A fitted model's guesses for real and hypothetical materials (not first-principles results).

- Sc4La5AcO15 (space group P31m), at a temperature of 300 K: ML-r2SCAN thermal-conductivity-weighted median phonon lifetime 7.0 ps
- MgSi4C4O (space group P-3m1), at 300 K: ML-r2SCAN thermal-conductivity-weighted median phonon lifetime 13.7 ps
- BaBIO6 (space group P312), at 300 K: ML-r2SCAN thermal-conductivity-weighted median phonon lifetime 9.0 ps
- BeLi2F4 (space group P21/c), at a temperature of 300 K: ML-r2SCAN thermal-conductivity-weighted median phonon lifetime 4.4 ps
- Cr2MnYO8 (space group P312), at a temperature of 300 K: ML-r²SCAN+U thermal-conductivity-weighted median phonon lifetime 7.2 ps
- Zn3P2O6 (space group Pbam), at 300 K: ML-r2SCAN thermal-conductivity-weighted median phonon lifetime 13.2 ps
- Zn3Te2S (space group Cc), at a temperature of 300 K: ML-r2SCAN thermal-conductivity-weighted median phonon lifetime 94 ps
- Mg2FeVO6 (space group Fm-3m), at 300 K: ML-r²SCAN+U thermal-conductivity-weighted median phonon lifetime 1.41 ps